Surrogate-model predictions

At the surrogate r2SCAN+rVV10 level, Im-3m Fe(110) on Pbca ZnSb(001) (remark: this method failed a lab check: work of separation) shows a separation work of 2.34 J m⁻².
According to surrogate r2SCAN+rVV10, a FeCo(110)/TiGa3(112) stack has a separation work of 3.83 J m⁻².
At the surrogate r2SCAN+rVV10 level, the Tl(0001)/FeSi-type RhSi(001) interface (remark: this method has passed no lab check, and failed one on pairs that react) shows an ideal work of separation (W_sep) of 1.47 J m⁻².
According to surrogate r2SCAN+rVV10, a LaCu2(10-10)/tetragonal MoO2(100) stack has a separation work of 2.42 J m⁻².
According to surrogate r2SCAN+rVV10, a ThIr5(0001)/Pt6Si5(001) stack has a separation work of 4.89 J m⁻².
At the surrogate r2SCAN+rVV10 level, an AlB2-type YSi2(10-11)/HfC(100) stack shows a separation work of 1.73 J m⁻².
At the surrogate r2SCAN+rVV10 level, an YGe(001)/ZrTe2(0001) stack shows a separation work of 0.89 J m⁻².
According to surrogate r2SCAN+rVV10, I4/mmm Na4OI2(001) on Pm-3m Ca3SnO(110) has a separation work of 0.31 J m⁻².
At the surrogate r2SCAN+rVV10 level, a RbO(011)/Te(10-10) stack shows a separation work of 0.39 J m⁻².
According to surrogate r2SCAN+rVV10, P-3m1 Nd2O2Se(0001) on I41/a CaZnF4(001) has a separation work of 1.17 J m⁻².
According to surrogate r2SCAN+rVV10, a Nb3B2(110)/Sc2C(0001) stack has a separation work of 3.76 J m⁻².
According to surrogate r2SCAN+rVV10, a GaP(111)B/Ba2PCl(0001) stack has a separation work of 0.41 J m⁻².
At the surrogate r2SCAN+rVV10 level, P63/mmc WS2(0001) on I-42d CuInTe2(103) shows a separation work of 0.19 J m⁻².
According to surrogate r2SCAN+rVV10, a Bi2Se3(0001)/TlInTe2(100) stack has a separation work of 0.24 J m⁻².
According to surrogate r2SCAN+rVV10, the Co(0001)/TiSi2(010) (C54 type) interface (remark: this method has passed no lab check, and failed one on pairs that react) has an ideal work of separation (W_sep) of 3.82 J m⁻².
According to surrogate r2SCAN+rVV10, an YB2(10-10)/Y4C5(110) stack has a separation work of 3.58 J m⁻².
According to surrogate r2SCAN+rVV10, a Bi2Ir2O7(110)/PrHg(110) stack has a separation work of 3.65 J m⁻².
According to surrogate r2SCAN+rVV10, a PdCoO2(01-15)/BaAgSb(0001) stack (remark: this method failed a lab check: work of separation) has a separation work of 1.44 J m⁻².
According to surrogate r2SCAN+rVV10, a LiTl(100)/V(110) stack has a separation work of 2.48 J m⁻².
At the surrogate r2SCAN+rVV10 level, a MgAl2C2(0001)/CaF2(111) stack shows a separation work of 0.51 J m⁻².
According to surrogate r2SCAN+rVV10, P63/mmc Mg(0001) on Fm-3m ScAs(100) has a separation work of 1.13 J m⁻².
According to surrogate r2SCAN+rVV10, an YPt2(111)/Bi(01-12) stack has a separation work of 2.06 J m⁻².
According to surrogate r2SCAN+rVV10, an Al(111)/LuS(100) stack has a separation work of 1.3 J m⁻².
At the surrogate r2SCAN+rVV10 level, Fm-3m ScSb(100) on Fm-3m LiI(100) (remark: this method failed a lab check: work of separation) shows a separation work of 0.65 J m⁻².